Estimates for ideal, clean interfaces

With ML-estimated r²SCAN+rVV10, we obtain for orthorhombic Ru₂Si(010) on bcc cesium(110) a work of separation W_sep of 1.17 J/m^2. Calculations on rhombohedral PdCoO₂(011̄5) on layered lithium niobite (0001) with ML-estimated r²SCAN+rVV10 (remark: this method failed a lab check: work of separation) yield a work of separation W_sep of 1.96 J/m^2. Calculations on hexagonal tungsten diboride (0001) on cubic LaMg(110) with ML-estimated r²SCAN+rVV10 yield a work of separation W_sep of 3.11 J/m^2. Calculations on Fd-3m Ca2Nb2O7(110) on C2/m Sc2Si2O7(010) with ML-estimated r²SCAN+rVV10 yield a work of separation W_sep of 0.87 J/m^2.